A fitted model's guesses

At the ML-r2SCAN level, BaPb2 [P63/mmc] shows an electrical resistivity at 300 K of 69 μΩ cm. According to ML-r²SCAN+rVV10 with HSE06 band edges, Fm-3m TiC(100) on R-3m GaGeTe(0001) (remark: this method failed a lab check) has an n-SBH of 0.5 eV. According to ML-r2SCAN, NaLiZnSe2 [P3m1] (remark: without LO-TO splitting) has a highest-frequency Γ mode without LO–TO splitting of 365 cm^-1. According to ML-r2SCAN, the dilute limit of Al doping in Ti [Pm-3n] has a heat of solution with respect to the pure elemental solute of -1.1 eV. At the ML-r²SCAN+rVV10 level, the rock salt-structured CaO(110)–CuAu(101) interface (remark: this method failed a lab check) shows an interfacial work of separation of 1.4 J m-2. At the ML-r²SCAN+rVV10 with HSE06 band edges level, Sc on S's site in Na2Si2S5 [Pmmm] (in the growth that favours it most) (remark: further charges may be stable) shows a formation energy (E_F = E_g/2) of 3.5 eV. At the ML-r2SCAN level, an amorphous SiO2/HfO2 stack with an oxide layer whose cations are 50% beryllium and 50% magnesium at a combined areal density of 10.9×10¹⁴ cm⁻² (remark: a learned potential made the glass; this method failed a lab check; the HfO2 is largely crystalline) shows a threshold voltage shift of -0.15 V. According to ML-RPBE, a (110) slab of Li2In3Si2Sb [Imm2] has a H adsorption energy (RPBE) of -0.1 eV. According to ML-r²SCAN+rVV10, a (103) slab of NaTl2Mn [Pnma] has a work function φ of 3.4 eV. At the ML-r2SCAN level, Pr21HfSc4Ni9 [Pbcm] shows an ω_p of 1.4 eV. According to ML-r²SCAN+rVV10, P-31m BaSb2O6(10-12) on I41/a BaWO4(001) (remark: this method failed a lab check) has an interfacial work of separation of 1.0 J m-2. According to ML-r2SCAN, Ni2AuP [Cm] has a ΔH_f of -0.3 eV per atom. According to ML-r2SCAN, a (0001) slab of Ta2NiAl3 [R-3m] has a specific surface energy of 2.4 J m-2. According to ML-r²SCAN+rVV10 with HSE06 band edges, the BaCu2O2(001) [I41/amd]/SrAl4O7(100) [C2/c] heterointerface has a valence band discontinuity ΔE_v (positive if higher in the film) of 2.4 eV. At the ML-r2SCAN level, glassy Zn–In–Si–O (33.3 at.% Zn, 10.6 at.% In, 2.3 at.% Si and 53.8 at.% O) (remark: a learned potential made the glass) shows a static relative permittivity of 13. At the ML-r²SCAN+rVV10 level, BaCu2O2(101) [I41/amd] on a Sr2Ru3O10(100) [C2/m] substrate (remark: this method failed a lab check) shows an interfacial work of separation of 1.6 J m-2. According to ML-r²SCAN+rVV10, the fluorite-structured NiSi2(110)–Ni(001) interface (remark: this method failed a lab check) has an interfacial work of separation of 4.3 J m-2. At the ML-r2SCAN level, Sc3Te4 [I-43d] shows a G-modulus of 22 GPa. According to ML-r2SCAN, Si(110) covered by ZrNi3 has an energy per unit interface area of 0.1 J m-2. According to ML-r2SCAN, an amorphous SiO2/HfO2 gate stack with 75% Ac–25% Nd oxide dipole layer (remark: a learned potential made the glass; this method failed a lab check; the HfO2 is largely crystalline) has a threshold voltage shift of -0.59 V. According to ML-HSE06 + SOC, the Ge/ZnSe0.75Te0.25 interface, strained to Al0.0625Ga0.9375P (110) (remark: this method failed a lab check) has a conduction band discontinuity ΔE_c (positive if higher in the second layer) of 0.2 eV. According to ML-HSE06, Ga2Ti2O7 [P21/c] has a predicted bandgap of 5.3 eV. According to ML-r2SCAN, a (021) slab of LiBaLuS3 [C2/m] (from the bulk band edges) has an ionization energy of 4.9 eV. At the ML-r2SCAN level, AlGaN2(000-1) covered by IrSn2 shows an energy per unit interface area of 2.2 J m-2.